{"formula": "C6H10AsN3O11P2", "sg": "C2/c", "xc": "ML-r2SCAN+rVV10", "hole mass [m_0]": 14.6}
{"formula": "Cs2AgLaH6", "sg": "I4/mmm", "xc": "ML-r2SCAN", "hole mass [m_0]": 0.78}
{"formula": "Ca₄Cu₄Ru₃H₂₂", "sg": "#215", "xc": "ML-r2SCAN", "hole mass [m_0]": 7.1}
{"formula": "Ca6CeO8", "sg": "Fm-3m", "xc": "ML-r2SCAN", "hole mass [m_0]": 3.6}
{"formula": "C₂₀H₂₂Al₂Cl₂O₁₄", "sg": "#2", "xc": "ML-r2SCAN+rVV10", "hole mass [m_0]": 8.6}
{"formula": "CsTl3(SeO3)2", "sg": "C2/m", "xc": "ML-r2SCAN", "hole mass [m_0]": 1.56}
{"formula": "CaSrPBr", "sg": "#160", "xc": "ML-r2SCAN+rVV10", "hole mass [m_0]": 3.3}
{"formula": "NaAgFe₂S₄", "sg": "#4", "xc": "ML-r2SCAN+rVV10", "hole mass [m_0]": 1.97}